Estimates, from a fitted model

# ML-estimated enthalpy of formation [eV per atom]; ML-estimated thermal conductivity [W/mK]
IN, 0.57, 2.59
AlCa, -0.30, 32.1
Nb7Fe, -0.02, 26.9
H5Nb (space group C2/m), 0.05, 16.1
CuGe, 0.00, 53
AlKGe2O6, -2.41, 3.65
Hf0.7Zr0.3O0.56, -2.12, 19.9
Bi2Sm, -0.76, 12.5